Estimated by a model fitted to DFT

Calculations on P migration by the vacancy mechanism in GaAs (F-43m) (zinc-blende, on As's site, paired with a vacancy of As, charge -2) with estimated DFT-r2SCAN yield a migration barrier of 2.56 eV.
With surrogate DFT-HSE06, we obtain for migration of the Sc interstitial in Si (Fd-3m, #227) (diamond-cubic, q=+1) a migration barrier of 1.71 eV.
Calculations on Sb migration by the interstitial mechanism in WSe2 (P63/mmc) (bulk 2H, charge +3) with estimated DFT-r2SCAN yield a migration barrier of 1.64 eV.
With ML-DFT-HSE06, we obtain for migration of the C interstitial in InP (F-43m, #216) (zinc-blende, q=+4) a migration barrier of 1.88 eV.
Calculations on migration of the Sb interstitial in AlAs (F-43m, #216) (zinc-blende, q=-1) with ML-DFT-HSE06 yield a migration barrier of 1.07 eV.
Calculations on migration of the Ca_{Ge}–v_{Ge} pair in Ge (Fd-3m, #227) (diamond-cubic, q=+2) with estimated DFT-r2SCAN yield a migration barrier of 1.65 eV.
Calculations on migration of the Lu interstitial in SiC (F-43m, #216) (3C, q=+1) with ML-DFT-r2SCAN yield a migration barrier of 1.91 eV.
Calculations on migration of the Re interstitial in ZrO2 (P4_2/nmc, #137) (tetragonal, q=+3) with estimated DFT-r2SCAN yield a migration barrier of 2.41 eV.